Task: estimate the ML-r2SCAN result for S$_2$Ag$_6$P$_3$ [P-62m, No. 189].
Answer: average imaginary part of the interband relative permittivity (800–2500 nm) 10.7

Task: estimate the ML-r2SCAN result for VZr$_4$N$_6$ [Cmcm, No. 63].
Answer: average imaginary part of the interband relative permittivity (800–2500 nm) 19.3